| Crystal | Method | Remark | min(W_sep, 2γ_metal) [J/m^2] |
|---|---|---|---|
| TiAl(101) on Nb2C(01−11) (anti-CdI2 structure) | ML-r²SCAN+rVV10 | this method failed a lab check | 3.75 |
| V (110)/wolframite-type InTaO₄ (010) stack | ML-r²SCAN+rVV10 | this method failed a lab check | 3.03 |
| Tl (0001)/M′-fergusonite-type YTaO₄ (010) stack | ML-r²SCAN+rVV10 | this method failed a lab check | 0.385 |
| Na (110)/orthorhombic perovskite-type NaTaO₃ (120) stack | ML-r²SCAN+rVV10 | this method failed a lab check | 0.51 |